Formula; Space group; System; Functional; Remark; E_form (EF at midgap) [eV]
Cd3BN3; P63/mmc; S on N's site, in the growth that favours it most; ML-r²SCAN with HSE06 band edges; further charges may be stable; 0.6
monoclinic Li2SO4·H2O; P2_1; missing Li atom, optimal growth conditions for forming the defect; ML-r²SCAN with HSE06 band edges; further charges may be stable; -0.3